# Estimates from a network trained on simulations for possibly hypothetical materials

BaSm2CdO5 in No. 1
functional: ML-DFT (r2SCAN)
stiffness coefficient c13: 85 GPa

CsSrCl3 in No. 160
functional: ML-r2SCAN+rVV10 and r2SCAN
stiffness coefficient c13: 15 GPa

TiNbPd6 in P4/mmm
functional: ML-DFT (r2SCAN)
stiffness coefficient c13: 157 GPa

Ba5Ni5As10S2 in No. 139
functional: ML-r2SCAN+rVV10
stiffness coefficient c13: 42 GPa

Y2Ni2Sn3 in No. 65
functional: ML-DFT (r2SCAN)
stiffness coefficient c13: 61 GPa

Ca2Cu3In4Al in Pm
functional: ML-DFT (r2SCAN)
stiffness coefficient c13: 50 GPa

Ca2GeSn2 in No. 12
functional: ML-DFT (r2SCAN)
stiffness coefficient c13: 26 GPa

La3TePt2 in Cmmm
functional: ML-DFT (r2SCAN)
stiffness coefficient c13: 53 GPa

Sr3Ir in No. 162
functional: ML-r2SCAN+rVV10
stiffness coefficient c13: 12 GPa

YSc7In8Ge4 in No. 15
functional: ML-DFT (r2SCAN)
stiffness coefficient c13: 44 GPa

TbHfMgWN5 in No. 147
functional: ML-DFT (r2SCAN)
stiffness coefficient c13: 84 GPa

ZnSiAg2SnS5 in No. 7
functional: ML-r2SCAN+rVV10
stiffness coefficient c13: 38 GPa

TcPd4Pt4 in No. 139
functional: ML-DFT (r2SCAN)
stiffness coefficient c13: 200 GPa

SnTiO4 in No. 14
functional: ML-DFT (r2SCAN)
stiffness coefficient c13: 153 GPa

ScHf3Co4Sb4 in No. 215
functional: ML-DFT (r2SCAN)
stiffness coefficient c13: 80 GPa

SrCuF6 in No. 166
functional: ML-DFT (r2SCAN)
stiffness coefficient c13: 43 GPa

La2PdBO6 in No. 14
functional: ML-DFT (r2SCAN)
stiffness coefficient c13: 109 GPa

Co2Ag3Te3 in R-3
functional: ML-DFT (r2SCAN)
stiffness coefficient c13: 45 GPa

BaFeRuGa2 in No. 119
functional: ML-DFT (r2SCAN)
stiffness coefficient c13: 42 GPa

Ta3Ga2ReGe9 in No. 123
functional: ML-DFT (r2SCAN)
stiffness coefficient c13: 82 GPa

Sc6PdTe2 in P-62m
functional: ML-DFT (r2SCAN)
stiffness coefficient c13: 54 GPa

CaRh4Zn8 in No. 139
functional: ML-DFT (r2SCAN)
stiffness coefficient c13: 79 GPa

Ba3Ca2Co in No. 71
functional: ML-DFT (r2SCAN)
stiffness coefficient c13: 8 GPa

Rb2Ba3Cu2Sb2S10 in C2/m
functional: ML-r2SCAN+rVV10
stiffness coefficient c13: 21 GPa

SrCa2Mg3Ta2Mn4Ge6 in No. 2
functional: ML-DFT (r2SCAN)
stiffness coefficient c13: 30 GPa

Zr6AuIn in No. 123
functional: ML-DFT (r2SCAN)
stiffness coefficient c13: 82 GPa

V4C2PbSe in No. 71
functional: ML-DFT (r2SCAN)
stiffness coefficient c13: 58 GPa

Mn2Pd10Ru3Rh in No. 10
functional: ML-DFT (r2SCAN)
stiffness coefficient c13: 127 GPa

Zr2TaCu6 in P6/mmm
functional: ML-DFT (r2SCAN)
stiffness coefficient c13: 94 GPa

SrCa2Bi36Ir4Rh8 in No. 99
functional: ML-DFT (r2SCAN)
stiffness coefficient c13: 51 GPa

Pd4Al in No. 69
functional: ML-DFT (r2SCAN)
stiffness coefficient c13: 137 GPa

LaWN3 in No. 40
functional: ML-DFT (r2SCAN)
stiffness coefficient c13: 87 GPa